crystal  space group  functional  hole effective mass [m_0]
Bi2Mg6O9  #147  ML-r2SCAN  1.74